These calculated values have been blurred a little, so none is exact.

At the approximate r2SCAN (Ansatz, on VASP's structure, k points: 4) level, the shift of the electron barrier for a-Ti₀.₆₂Si₀.₃₈/Si contact sample #1 with Si-site As in the film (site #8, neighbors 6 × Ti, 2 × Si) is 0.05 eV.
For the indium dopant replacing silicon at site 1 of atomic plane 2 (coordinated by 4 Si) at the interface between silicon and amorphous Ti₀.₃₃Si₀.₆₇, sample 2, the shift of the electron barrier expected from approximate HSE06 + SOC is 0.05 eV.
Next is the boron dopant replacing silicon at site 2 of atomic plane 2 (coordinated by 4 Si) at the interface between silicon and amorphous Ti₀.₅₀Si₀.₅₀, sample 10, where approximate HSE06 (Ansatz, unrelaxed) puts the shift of the electron barrier at about 0.65 eV.
The approximate r2SCAN (VASP, relaxed, k points: 4) data give the shift of the electron barrier for Ga for Ge in plane 1 (site 4, with 2 Ti, 1 Ge and 2 Si as neighbours) at a contact of amorphous Ti0.33(Si,Ge)0.67 on Si0.5Ge0.5, sample 4 as 0.00 eV.
System: B substituting for Ge in the amorphous layer at the Ti₀.₅₀(Si,Ge)0.50/Si₀.₅Ge₀.₅ interface (site 3, coordinated by 4 Ti and 3 Si, wide sample 3); functional: approximate HSE06 (VASP, unrelaxed); shift of the electron barrier: 0.02 eV.
Applied to As for Si in plane 4 (site 1, with 4 Si as neighbours) at a contact of amorphous Zr0.50Si0.50 on Si, sample 2, approximate r2SCAN (VASP, relaxed) gives the shift of the electron barrier as about -0.37 eV.
Within the approximate HSE06 + SOC approximation, the shift of the electron barrier for substitutional Ga on Si site 4 (6 Ti, 2 Ge and 2 Si neighbors) in the amorphous Ti₀.₆₂(Si,Ge)0.38 contact layer on Si₀.₅Ge₀.₅ (sample 4) takes the value -0.1 eV.
With the approximate r2SCAN (VASP, relaxed) functional, the shift of the electron barrier for the P-for-Si substitution at plane 4, site 7 (4-fold coordinated by Si) in wide sample 5 of the a-Ti₀.₅₀Si₀.₅₀-on-Si contact works out to -0.50 eV.
With exchange and correlation described by approximate r2SCAN (VASP, relaxed, spin orbit: False), the shift of the electron barrier for Sb for Ge in plane 3 (site 3, with 2 Ge and 2 Si as neighbours) at a contact of amorphous Ti0.50(Si,Ge)0.50 on Si0.5Ge0.5, sample 9 is about -0.35 eV.
For the shift of the electron barrier for the phosphorus dopant replacing silicon at site 1 of atomic plane 3 (coordinated by 4 Si) at the interface between silicon and amorphous Ti₀.₅₀Si₀.₅₀, sample 3, the approximate r2SCAN (VASP, relaxed) value is -0.01 eV.
For the Ga-doped a-Ti₀.₅₀(Si,Ge)0.50/Si₀.₅Ge₀.₅ interface (sample 2, dopant on Si site 2 in layer 2, coordination 1 Ti + 2 Ge + 2 Si), we find the approximate r2SCAN (Ansatz, unrelaxed) shift of the electron barrier to be about 0.15 eV.
At the approximate HSE06 + SOC level, the shift of the electron barrier for a-Ti₀.₅₀Si₀.₅₀/Si contact sample #11 with Si-site In in the film (site #1, neighbors 6 × Ti, 2 × Si) is 0.10 eV.
We consider As in a void of the film (site 3, with 3 Ti, 2 Ge and 2 Si as neighbours) at a contact of amorphous Ti0.50(Si,Ge)0.50 on Si0.5Ge0.5, sample 17, for which the approximate r2SCAN (VASP, relaxed, k points: 4) shift of the electron barrier is about 0.0 eV.
Using approximate r2SCAN (Ansatz, on VASP's structure), we find that the shift of the electron barrier for the boron dopant replacing silicon at site 1 of atomic plane 5 (coordinated by 4 Si) at the interface between silicon and amorphous Ti₀.₅₀Si₀.₅₀, sample 5 is 0.89 eV.
Within the approximate r2SCAN (VASP, relaxed, k points: 4, spin orbit: False) approximation, the shift of the electron barrier for a-Ti₀.₆₂Si₀.₃₈/Si contact sample #2 with Si-site Sn in the film (site #8, neighbors 8 × Ti, 1 × Si) takes the value about -0.01 eV.
Within approximate r2SCAN (VASP, unrelaxed, k points: 4), the shift of the electron barrier for As for Ge in plane 4 (site 3, with 1 Ge and 3 Si as neighbours) at a contact of amorphous Ti0.50(Si,Ge)0.50 on Si0.5Ge0.5, sample 2 comes to -0.42 eV.
